# Properties predicted by machine learning for possibly hypothetical materials (not first-principles results)

We ran ML-r²SCAN+rVV10 on K4Rb2Mg9Br24 (C2/c) (at 300 K) and found that its isotopically pure lattice thermal conductivity is 0.44 W/(m K).
When Zr5SbF2 (I4/mcm) is calculated with ML-r²SCAN, the K0 is 130 GPa.
We ran ML-r²SCAN with HSE06's shift on amorphous Ge33Sb5Te52Se10 (remark: a learned potential made the glass; this method failed a lab check) and found that its predicted band gap energy by the Tauc method is 0.54 eV.
When the Hg0.375Cd0.625S/Hg0.1875Zn0.5625Cd0.125Mg0.125Se heterojunction grown on InP(001) is calculated with ML-HSE06 + SOC (remark: this method failed a lab check), the conduction band offset of the second layer with respect to the first layer is 0.58 eV.
When GaAs(100) with a TiAl3 overlayer is calculated with ML-r²SCAN, the specific interface energy γi is 0.91 J/m².
When a-Lu0.5Zr0.5O1.5N0.17 deposited on 4H-SiC is calculated with ML-r²SCAN with hybrid band edges (remark: a learned potential made the glass; this method failed a lab check), the electron injection barrier is 0.17 eV.
We ran ML-PBEsol on Cu5ZnAl2 (Cmmm) and found that its shear modulus is 51 GPa.
We ran ML-r²SCAN on CuGaSnSe4 (I-4) and found that its predicted E_gap is 0.84 eV.